Rough figures, taken from calculations and perturbed at random

Crystal & Case & Theory & Fermi-level-dependent binding energy at the conduction band's bottom [eV] \\
\hline
monoclinic HfO2 & S substituting for O paired with Sr on the Hf site & approximate HSE06 & 0.49 \\